Predictions of a model fitted to DFT:

fcc copper(110)/cubic Li2AgSb(110)
functional: ML-r²SCAN+rVV10 with HSE06 band edges
remark: this method failed a lab check
Schottky barrier to the conduction band: 0.9 eV

Pnma PdGe(011) on Fm-3m NaCl(100)
functional: ML-r²SCAN+rVV10 with HSE06 band edges
remark: this method failed a lab check
Schottky barrier to the conduction band: 3.1 eV

Cu3Au-type HfIr3(111)/cubic calcium oxide (100)
functional: ML-r²SCAN+rVV10 with HSE06 band edges
remark: this method failed a lab check
Schottky barrier to the conduction band: 2.2 eV

bct indium(101)/orthorhombic antimony trisulfide (100)
functional: ML-r²SCAN+rVV10 with HSE06 band edges
remark: this method failed a lab check
Schottky barrier to the conduction band: 0.3 eV

tetragonal dinickel boride (110)/mercurous iodide (010) (Cmcm)
functional: ML-r²SCAN+rVV10 with HSE06 band edges
remark: this method failed a lab check
Schottky barrier to the conduction band: 0.7 eV

CuAu-type NbIr(100)/hexagonal zinc oxide (11-20), lattice match 3
functional: ML-r²SCAN+rVV10 with HSE06 band edges
remark: this method failed a lab check
Schottky barrier to the conduction band: 0.0 eV

hexagonal Ta4AlC3(0001)/orthorhombic BaAu2P4(111), lattice match 3
functional: ML-r²SCAN+rVV10 with HSE06 band edges
remark: this method failed a lab check
Schottky barrier to the conduction band: 0.3 eV

C2/m CuAl(001) on I-42d AgAlSe2(101), fit 4
functional: ML-r²SCAN+rVV10 with HSE06 band edges
remark: this method failed a lab check
Schottky barrier to the conduction band: 0.8 eV

tetragonal ditantalum silicide (101)/cubic carbon(110)
functional: ML-r²SCAN+rVV10 with HSE06 band edges
remark: this method failed a lab check
Schottky barrier to the conduction band: 4.3 eV

delafossite PtCoO2(01-12)/β-ZrMo2O8(001)
functional: ML-r²SCAN+rVV10 with HSE06 band edges
remark: this method failed a lab check
Schottky barrier to the conduction band: 0.8 eV

P6422 TaSi2(0001) on Pnma BiCuS2(001)
functional: ML-r²SCAN+rVV10 with HSE06 band edges
remark: this method failed a lab check
Schottky barrier to the conduction band: 0.1 eV

L12 NbRh3(100)/tetragonal silver tetrafluoroaurate (100)
functional: ML-r²SCAN+rVV10 with HSE06 band edges
remark: this method failed a lab check
Schottky barrier to the conduction band: 1.1 eV

hexagonal LaZn5(0001)/rhombohedral boron subphosphide (10-11)
functional: ML-r²SCAN+rVV10 with HSE06 band edges
remark: this method failed a lab check
Schottky barrier to the conduction band: 1.4 eV

cubic LaRu2(100)/cubic magnesium phosphide (100)
functional: ML-r²SCAN+rVV10 with HSE06 band edges
remark: this method failed a lab check
Schottky barrier to the conduction band: 0.4 eV

hexagonal strontium(0001)/hexagonal CaTa4O11(11-22)
functional: ML-r²SCAN+rVV10 with HSE06 band edges
remark: this method failed a lab check
Schottky barrier to the conduction band: 0.5 eV

P3121 IrGe4(10-10) on Fm-3m K2Te(111)
functional: ML-r²SCAN+rVV10 with HSE06 band edges
remark: this method failed a lab check
Schottky barrier to the conduction band: 1.0 eV

cubic LaCd(110)/rhombohedral sodium bifluoride (01-12)
functional: ML-r²SCAN+rVV10 with HSE06 band edges
remark: this method failed a lab check
Schottky barrier to the conduction band: 1.3 eV

CaF2-type nickel disilicide (110)/orthorhombic thorium disulfide (011)
functional: ML-r²SCAN+rVV10 with HSE06 band edges
remark: this method failed a lab check
Schottky barrier to the conduction band: 0.1 eV

α-Co2Si(001)/rhombohedral GST124(0001)
functional: ML-r²SCAN+rVV10 with HSE06 band edges
remark: this method failed a lab check
Schottky barrier to the conduction band: 0.1 eV

Cu3Au-type NbIr3(110)/rhombohedral molybdenum disulfide (0001)
functional: ML-r²SCAN+rVV10 with HSE06 band edges
remark: this method failed a lab check
Schottky barrier to the conduction band: 0.6 eV

cubic YMg(110)/orthorhombic yttrium orthoaluminate (100)
functional: ML-r²SCAN+rVV10 with HSE06 band edges
remark: this method failed a lab check
Schottky barrier to the conduction band: 2.3 eV

I-4 Ni3P(110) on P63/mmc BN(0001)
functional: ML-r²SCAN+rVV10 with HSE06 band edges
remark: this method failed a lab check
Schottky barrier to the conduction band: 3.1 eV

tetragonal iron platinum (100)/B1 magnesium oxide (100)
functional: ML-r²SCAN+rVV10 with HSE06 band edges
remark: this method failed a lab check
Schottky barrier to the conduction band: 3.2 eV

413 MAX phase AlTi4N3(0001)/cubic perovskite strontium manganite (100)
functional: ML-r²SCAN+rVV10 with HSE06 band edges
remark: this method failed a lab check
Schottky barrier to the conduction band: 0.0 eV